To the reader: each result here is what a machine-learned model estimates the named functional would give, not a calculation or measurement. Some random noise has been added.

Density functional theory with ML-HSE06 puts the pair binding energy for the Sc_Si substitutional defect as a nearest neighbour of one Zn atom in an interstitial position in SiC (F-43m) (remark: all defects neutral) at about 2.8 eV.
The value we adopt for the ML-r2SCAN interface segregation energy (lowest-energy interface site minus semiconductor bulk site) of the S interstitial at an interface site in the amorphous Dy2O3/SiGe(001) stack (remark: an idealized interface; a learned potential made the glass) is -2.2 eV.
For the relaxed film-substrate work of separation for Ta(110) on wurtzite-type GaN(10-10) with Mg impurities at 3.0e14 cm⁻² trapped beneath the film (remark: not checked against measurements), the ML-r2SCAN value is about 2.1 J/m2.
The pairing energy (isolated neutral defects minus neutral pair, positive if bound) that ML-HSE06 assigns to SiO2 (P3221) with the Fe_i defect sitting right next to the S interstitial is 3.9 eV.
The ML-HSE06 functional places the pair binding energy (energy of the isolated neutral defects minus that of the neutral pair) for P on the N sublattice as a nearest neighbour of one P atom in place of a host N atom in BN (F-43m) at 1.1 eV.
ML-r2SCAN relaxed interfacial work of separation for the Ag(111)/OsB2(210) (ruthenium diboride structure) interface with a sheet density of 2.5e14 S atoms per cm² (remark: not checked against measurements): about 1.0 J/m².
We report the ML-HSE06 association energy (energy released on pairing, with all species neutral) for AlAs containing Ti at an interstitial site and Br occupying one As site as nearest neighbours as 0.6 eV.
Method: ML-HSE06; property: pair binding strength (energy by which the neutral pair lies below its separate neutral constituents); structure: Sc at a site normally held by Si and the Ti interstitial in adjacent positions in the silicon lattice; value: about 2.15 eV.
ML-r2SCAN puts the segregation energy (final minus initial energy as the dopant leaves the semiconductor interior for the best interface site) for the Sn/SiGe(110) heterointerface hosting the Ti_i defect (remark: an idealized interface) at about -0.6 eV.
Method: ML-r2SCAN; property: segregation energy per dopant atom; structure: substitutional Se at the junction of Cu and Si(111) (remark: an idealized interface); value: -1.80 eV.
For a system consisting of an extra Hf atom between lattice sites sitting between the HfGe film and the SiGe(001) surface (remark: an idealized interface), the ML-r2SCAN segregation energy (energy change on moving the dopant from inside the semiconductor to its most stable interface site) is about -2.7 eV.
With the ML-HSE06 functional, the pair stabilization energy (energy saved by combining two neutral defects into a neutral complex) for N occupying one O site immediately neighbouring a vacant O site in BeO works out to about 3.6 eV.
This section concerns substitutional Ni on the Ge site and Ba at a site normally held by Ge side by side in germanium, whose neutral-pair binding energy (positive when the pair is more stable than its separate neutral parts) in ML-HSE06 is 1.40 eV.
Entry for the nearest-neighbour pair of the Ge-on-Si substitution and S substituting for N in Si3N4: ML-HSE06 binding energy (separated minus paired, all defects neutral) = 1.5 eV.
